Machine-learning estimates.

| Crystal | Symmetry | System | Theory | Remark | Result |
|---|---|---|---|---|---|
| a-In38Sb8Se54 (at.%) | - | - | ML-r2SCAN | a learned potential made the glass | static relative permittivity 22.9 |
| a-La0.53Si0.42Al0.05O1.29N0.28 | - | - | ML-r2SCAN | a learned potential made the glass | formation energy -3.04 eV/atom |
| Fe82Pt7B11 amorphous alloy (at.%) | - | - | ML-r2SCAN | a learned potential made the glass | volumetric mass density 8.47 g/cm3 |
| LiC2O2 | C2/m, no. 12 | oxygen-site fluorine | ML-HSE06 | further charges may be stable | trap level Et − Ev (-/0) 2.46 eV |
| SrCa2Ge3O9 | P-1, no. 2 | (001) facet, from the bulk band edges | ML-HSE06 | - | ionization potential (IP) 6.88 eV |
| Ag3BiS3 | R-3, no. 148 | - | ML-r2SCAN+rVV10 | - | hole effective mass mh* 0.95 m0 |
| C4H10ONBr | P2_1/c, no. 14 | - | ML-r2SCAN | - | shear modulus of elasticity 5.6 GPa |
| TiAl2/Si(001) stack | - | - | ML-r2SCAN with HSE06 band edges | this method failed a lab check | Schottky barrier height for electrons 0.26 eV |
| SrPd2 | Fd-3m, no. 227 | - | ML-r2SCAN | - | electron-phonon resistivity at 300 K 21.4 micro-ohm cm |
| LiY(SeO4)2 | I-4, no. 82 | (100) facet | ML-r2SCAN | - | ionization potential (IP) 8.23 eV |
| Tb3ONSe2 | C2/m, no. 12 | selenium-site iodine | ML-HSE06 | further charges may be stable; 4f levels left out | trap level Et − Ev (0/+) 2.89 eV |
| LaAlTe2 | R-3m, no. 166 | - | ML-r2SCANh | - | total (electronic + ionic) dielectric constant 26.5 |